Machine-learning estimates, not calculations

Crystal & Space group & Case & Functional & Remark & Result \\
\hline
orthorhombic HfO2 & #29 & As(Hf)-Ca(Hf) & surrogate hybrid DFT (HSE06) & shallow levels aren't counted & trap depth E_c − E_t (-5/-3) 0.92 eV \\
rutile SnO2 & - & La(Sn)-Ni(i) & surrogate hybrid DFT (HSE06) & - & pairing energy for Fermi energy at the valence band edge (isolated defects minus complex) 0.54 eV \\